formula  symmetry  theory  predicted VBM–CBM gap [eV]
tetragonal Mn1 N1 Pd1 Si2  P4/mmm  ML-DFT (r2SCAN)  0.00